Estimates for ideal, clean interfaces

According to surrogate r2SCAN+rVV10, P63/mmc BaAgSb(10-10) on Fd-3m C(100) has a work of separation of 1.11 J/m².